Sr2NbN3 (C2/c), neutral nitrogen vacancy defect (Vac_N), under nitrogen-rich conditions; ML-r2SCAN; formation energy 3.53 eV
Ni9As4Rh3Se4 (P21/m); ML-r2SCAN; shear modulus G 46.9 GPa
Pbcm PbO(100) on Pnnm FeP2(010); ML-r²SCAN+rVV10 with HSE06 band edges; VBM of PbO relative to FeP2 0.21 eV
glassy Ti0.61Si0.24Y0.15O1.93; ML-r2SCAN (remark: a learned potential made the glass); formation energy per atom -3.04 eV atom⁻¹
MgI2(0001)/Ba2PbO4(001) interface; ML-r²SCAN+rVV10 with HSE06 band edges; VBM of MgI2 relative to Ba2PbO4 -1.65 eV
MgGa2Te4 (I-4); ML-r²SCAN+rVV10; shear modulus G 17.3 GPa
In(101)–single-layer HfSe2 interface; ML-r²SCAN+rVV10; unrelaxed interfacial cleavage energy 0.48 J m⁻²
HgBeSiO4 (I-4), neutral oxygen vacancy defect (Vac_O), under oxygen-rich conditions; ML-r2SCAN; formation energy 3.88 eV